# A fitted model's guesses for materials that may not exist

When InBiSrBaO$_6$ in Pc is calculated with ML-HSE06 hybrid DFT, the predicted bandgap energy is 2.01 eV. We ran ML-HSE06 hybrid DFT on FeGaSc$_{18}$Mg$_7$Ge$_{14}$ in P4/mmm and found that its predicted bandgap energy is 0.00 eV. We ran ML-HSE06+D3 on Mg7Ga8ZnSe12S8 in Pc and found that its predicted bandgap energy is 2.95 eV. When NCuZnSb in F$\bar{4}$3m is calculated with ML-HSE06 hybrid DFT, the predicted bandgap energy is 0.00 eV.